Machine-learning estimates, not calculations

crystal	method	remark	result
trigonal Li2ZrF6(10-10) on top of rhombohedral GaBO3(10-11)	ML-r2SCAN+rVV10	-	work of separation (WoS) 0.72 J m-2
Pt(111) coating on Nb2C(0001)	ML-r2SCAN+rVV10	this method has passed no lab check, and failed one on pairs that react	interfacial cleavage energy 5.98 J m-2
La(001) coating on N-ended Ta2N(0001)	ML-r2SCAN+rVV10	this method has passed no lab check, and failed one on pairs that react	interfacial cleavage energy 3.03 J m-2
cubic ScPt(110) on top of orthorhombic GdScO3(001)	ML-r2SCAN+rVV10	this method failed a lab check: work of separation	work of separation (WoS) 2.34 J m-2
cubic Ca(111) on top of monoclinic MgV2O6(001)	ML-r2SCAN+rVV10	this method failed a lab check: work of separation	work of separation (WoS) 2.5 J m-2
cubic MgPd(100) on top of hexagonal Ho(0001)	ML-r2SCAN+rVV10	-	work of separation (WoS) 3.54 J m-2
cubic NaF(100) on top of orthorhombic CaNb2O6(010)	ML-r2SCAN+rVV10	-	work of separation (WoS) 0.46 J m-2
P63/mmc Ru(10-10) on I4/mmm NbGa3(101)	ML-r2SCAN+rVV10	-	work of separation (WoS) 4.3 J m-2
rhombohedral CdCl2(0001) on top of triclinic Bi4O7(010)	ML-r2SCAN+rVV10	-	work of separation (WoS) 0.23 J m-2
tetragonal BiOF(001) on top of tetragonal ZrO2(001)	ML-r2SCAN+rVV10	-	work of separation (WoS) 1.04 J m-2
P63/mmc Pm(0001) on C2/m Pt3Si(11-1)	ML-r2SCAN+rVV10	-	work of separation (WoS) 3.96 J m-2
orthorhombic Ag3Sn(100) on top of hexagonal Tm(10-10)	ML-r2SCAN+rVV10	-	work of separation (WoS) 2.5 J m-2